At the ML-r2SCAN level, Ba6IrPtAg2 (R3) shows a ρλ of 41 ×10⁻¹⁶ Ω m². At the ML-r2SCAN+rVV10 level, Ag₃As₄Au₃ (C222₁) shows a ρλ of 28 ×10⁻¹⁶ Ω m². According to ML-r2SCAN, Zr₆FeAg (I4/mmm) has a ρλ of 17 ×10⁻¹⁶ Ω m². According to ML-r2SCAN, La₈NiIr₃Au₄ (Pbam) has a ρλ of 26 ×10⁻¹⁶ Ω m². At the ML-r2SCAN level, Ba₂RhCu (R3m) shows a ρλ of 51 ×10⁻¹⁶ Ω m². At the ML-r2SCAN level, ThTaPt₃W (C2/m) shows a ρλ of 18 ×10⁻¹⁶ Ω m². According to ML-r2SCAN, YCo₃C (Pm3̄m) has a ρλ of 23 ×10⁻¹⁶ Ω m². At the ML-r2SCAN+rVV10 level, BaAu2SnSb (I-4m2) shows a ρλ of 20 ×10⁻¹⁶ Ω m².